# A fitted model's guesses for materials that may not exist (not calculations)

ML-r2SCAN+rVV10 run on amorphous Ga84Zn10In4W2 oxide (remark: a learned potential made the glass) finished: energy of formation ΔEf = -1.97 eV/atom